| crystal | space group | functional | isochoric specific heat at 298 K [J/(g K)] |
|---|---|---|---|
| Na$_{4}$CuAgP$_{2}$ | No. 12 | ML-r2SCAN+rVV10 | 0.564 |
| CoTa$_{2}$O$_{6}$ | No. 194 | ML-r2SCAN+U | 0.330 |
| RbInCr$_{4}$S$_{8}$ | No. 216 | ML-r2SCAN meta-GGA | 0.467 |
| NdTaO$_{4}$ | No. 13 | ML-r2SCAN meta-GGA | 0.298 |
| Ho$_{2}$NiB$_{4}$O$_{10}$ | No. 14 | ML-r2SCAN+U | 0.421 |
| Ti$_{2}$In$_{6}$Fe$_{6}$Bi$_{2}$O$_{27}$ | No. 166 | ML-r2SCAN+U | 0.428 |
| Ti$_{3}$Se$_{2}$S$_{2}$O$_{2}$ | No. 156 | ML-r2SCAN+rVV10 | 0.490 |
| Sr$_{5}$I$_{5}$Br$_{3}$Cl$_{2}$ | No. 129 | ML-r2SCAN+rVV10 | 0.263 |
| Zn$_{3}$O(SO$_{4}$)$_{2}$ | No. 11 | ML-r2SCAN meta-GGA | 0.579 |
| Ac$_{2}$O$_{3}$ | No. 12 | ML-r2SCAN meta-GGA | 0.224 |
| Y2As4O9 | P-1 | ML-r2SCAN meta-GGA | 0.464 |
| MgMoGa$_{2}$N$_{4}$ | No. 82 | ML-r2SCAN meta-GGA | 0.454 |
| RbFe$_{2}$MoF$_{10}$ | No. 140 | ML-r2SCAN+U | 0.613 |
| Na$_{2}$CdSiTe$_{2}$Se$_{2}$ | No. 42 | ML-r2SCAN+rVV10 | 0.312 |
| Zr3Ti3B2N4 | Pm | ML-r2SCAN meta-GGA | 0.448 |
| MgSn$_{7}$As$_{9}$O$_{21}$F$_{19}$ | No. 14 | ML-r2SCAN+rVV10 | 0.496 |
| BaSnSb2S6 | P21/c | ML-r2SCAN+rVV10 | 0.333 |
| TiOGe | No. 62 | ML-r2SCAN meta-GGA | 0.468 |
| CsBO$_{2}$ | No. 167 | ML-r2SCAN meta-GGA | 0.377 |
| KBF4 | Pnma | ML-r2SCAN meta-GGA | 0.867 |
| Ti$_{2}$TaO$_{2}$N | No. 189 | ML-r2SCAN meta-GGA | 0.351 |
| VW$_{4}$Te$_{10}$ | No. 160 | ML-r2SCAN+rVV10 | 0.173 |
| SmMnSnSb$_{2}$P$_{3}$ | No. 129 | ML-r2SCAN meta-GGA | 0.283 |
| CsV$_{2}$O$_{6}$ | No. 2 | ML-r2SCAN+U | 0.507 |